Estimates, from a fitted model

For each compound: ML-estimated lattice constant a [ångströms]; ML-estimated total thermal conductivity [W/mK]
Sr2Pt3As (space group Fd-3m, no. 227) is 6.37 21.3
Sr3Lu2Cl2O5 (space group I4/mmm, no. 139) is 4.112 2.48
Mo2H4C6S4Cl5 (space group R-3, no. 148) is 12.01 2.59
Ba7Br2F12 (space group P-6) is 6.82 1.81
Ba2NdIrO6 (space group Fm-3m, no. 225) is 8.34 2.29
Zr0.57Ti0.43Zn2 (space group Fd-3m) is 7.40 18.6
ScZrCa (space group I4mm) is 4.076 14.1
AuCuNiZn (space group Fm-3m, no. 225) is 4.663 95
La0.4Y0.6H3 (space group Fm-3m, no. 225) is 6.025 3.74
SmNi4Cu3O12 (space group Im-3, no. 204) is 7.73 5.3
Ca3NbGa3(GeO7)2 (space group P321, no. 150) is 8.05 1.45
Ba2Sr2Ni(MoO)2 (space group I4/mmm, no. 139) is 5.987 1.51
CeCo11Cu (space group I4/mmm, no. 139) is 6.72 22.9
BiCl3O12 (space group P63/m) is 9.17 1.26
Y2.4Al0.6Ni0.5SiS7 (space group P63, no. 173) is 10.04 1.36
KZn2SrB2O6F (space group P-31c, no. 163) is 5.372 1.88
PdH8N2F6 (space group P-3m1, no. 164) is 5.966 1.83
Rb2Pb0.9Sn0.1Cu3F12 (space group R-3, no. 148) is 8.36 1.22
TmInPd2 (space group Fm-3m, no. 225) is 6.62 29.6
Cs2GdAgBr6 (space group Fm-3m, no. 225) is 11.04 0.426
LaCo0.6Ni0.4O3 (space group R-3c, no. 167) is 5.498 3.68
Pr3LaSb8Ni8 (space group I4/mmm, no. 139) is 4.686 13.1
CaH1.8Cl0.2 (space group P42/mnm, no. 136) is 5.866 4.27
GaNdAu5 (space group R-3m, no. 166) is 5.889 17.9